Estimates for ideal, clean interfaces

CuCrO₂(11-20) covered by TaS₂(0001) was studied in ML-predicted r2SCAN+rVV10 (remark: this method failed a lab check: work of separation), where its work of separation equals 0.9 J/m².
ZrSi₂(001) with a Cu(001) overlayer was studied in ML-predicted r2SCAN+rVV10 (remark: this method has passed no lab check, and failed one on pairs that react), where its work of separation equals 3 J/m².
Pt₃Ge(101) covered by NbIr₃(111) was studied in ML-predicted r2SCAN+rVV10, where its work of separation equals 4.6 J/m².
Within ML-predicted r2SCAN+rVV10, Au(100) covered by ZrSi(010) is found to have a work of separation of 2.8 J/m².